Calculated results with some random noise added

According to approximate HSE06, a V_O vacancy next to a H_i interstitial in monoclinic ZrO2 has an energy of the -1/-2 transition above the valence band top of 5.32 eV.
At the approximate HSE06 level, titanium on the hafnium site next to interstitial oxygen in m-HfO2 shows a -3/-4 level, VBM-referenced of 4.95 eV.
According to approximate HSE06, strontium in place of one hafnium atom beside aluminum in place of one hafnium atom in HfZrO4 (Pc) (an ordered alloy) (remark: the host may rearrange around Al_Hf–Sr_Hf(0); the host may rearrange around Al_Hf–Sr_Hf(-1)) has a ε(0/-1) referenced to the valence band edge of 1.16 eV.
According to approximate HSE06, Ti on the Mg sublattice next to substitutional B on the Mg site in MgO (Fm-3m) (remark: B_Mg–Ti_Mg(-2) has rearranged away from the named sites; the host may rearrange around B_Mg–Ti_Mg(-2); some electrons of B_Mg–Ti_Mg(-2) may be the host's own; B_Mg–Ti_Mg can rearrange into a lower defect) has an energy of the -1/-2 transition above the valence band top of 5.69 eV.
According to approximate HSE06, fluorine at a carbon site in 4H-SiC has a 0/-1 level relative to the VBM of 3.04 eV.
At the approximate HSE06 level, the Hf vacancy as a nearest neighbour of an empty O lattice site in hafnon, HfSiO4 (remark: the host may rearrange around v_Hf–v_O(+2)) shows a thermodynamic +2/0 level above the valence band of 1.19 eV.
At the approximate HSE06 level, the Hf_La-V_La complex in hexagonal La2O3 (P-3m1) (remark: Hf_La–v_La(-4) may not be converged) shows a transition level above valence band (-3/-4) of 5.01 eV.
According to approximate HSE06, Ca on Ga's site next to Mg on Ga's site in wurtzite GaN (P63mc) has a E(0/-1) − E_VBM of 0.59 eV.